| Formula | Space group | System | Method | Remark | Result |
|---|---|---|---|---|---|
| InP (110) on a cubic C (111) substrate | - | - | ML-r²SCAN+rVV10 with HSE06 band edges | - | VBO (InP − C) 0.07 eV |
| Sn | Fd-3m | dilute Ca solute | ML-r²SCAN | - | solution energy relative to the elemental solute -0.15 eV |
| triclinic ordered Mg0.75Zn0.25Au2F8 | No. 1 | - | ML-HSE06 | - | estimated band-gap energy 3.98 eV |
| tetragonal Tb5Gd5B2Br15 | No. 123 | - | ML-r²SCAN+rVV10 | 4f levels left out | estimated band-gap energy 0.00 eV |
| film of ZrRh2 on AlGaN2 (000-1) | - | - | ML-r²SCAN | - | interface energy per unit area 1.20 J m-2 |
| Ir with C in solid solution (400 K) | - | - | ML-r²SCAN | - | intergranular segregation free energy -1.24 eV |
| film of Ti2In5 on AlN (000-1) | - | - | ML-r²SCAN with HSE06 band edges | this method failed a lab check | electron barrier height 2.26 eV |
| junction between In0.1875Al0.8125Sb and Zn0.375Cd0.25Mg0.375Se, pseudomorphic on In0.375Al0.625Sb(001) | - | - | ML-HSE06 + spin-orbit coupling | this method failed a lab check | VBO (In0.1875Al0.8125Sb − Zn0.375Cd0.25Mg0.375Se) 1.18 eV |
| cubic Sc3CdN | No. 221 | (210) surface | an ML model of the study of adsorption in HSE06 (starting from r²SCAN's structures) | - | E_ad of S using HSE06 -3.78 eV |
| InAl4As5 | R32 | Al on As's site | ML-DD-RSH-CAM | further charges may be stable | acceptor ionization energy (−1/0) 1.11 eV |
| IrAu/a-ZrO2 stack | - | - | ML-r²SCAN | a learned potential made the glass; this method failed a lab check | gate electrode EWF 4.81 eV |
| hexagonal Ra2CuO2Br | No. 194 | - | ML-HSE06 | - | estimated band-gap energy 3.39 eV |
| orthorhombic Dy3GaS6 | No. 36 | (131) surface | ML-r²SCAN | - | surface energy 0.69 J m-2 |
| junction between LaAlO3 and Ba0.5Sr0.5GeO3, pseudomorphic on SrTiO3(001) | - | - | an ML model of a dielectric-dependent hybrid + spin-orbit coupling | this method failed a lab check | VBO (LaAlO3 − Ba0.5Sr0.5GeO3) -0.15 eV |
| monoclinic P2Te3O11 | No. 14 | (011) surface | ML-r²SCAN | - | VBM depth below vacuum 7.32 eV |
| monoclinic PdAg4Zn2Si8 | No. 12 | - | ML-r²SCAN | - | K_0 97 GPa |